Estimated by a model fitted to DFT

m-hafnium oxide, hafnium self-interstitial adjacent to an interstitial manganese atom (Hf_{i}–Mn_{i}) | ML-predicted DFT-HSE06 (remark: shallow levels aren't counted) | transition level ε(2-/3-) measured from the VBM: 5.65 eV
4H-silicon carbide, substitutional beryllium on the silicon site adjacent to an interstitial cobalt atom (Be_{Si}–Co_{i}) | surrogate DFT-HSE06 (remark: shallow levels aren't counted) | transition level ε(+/0) measured from the VBM: 0.63 eV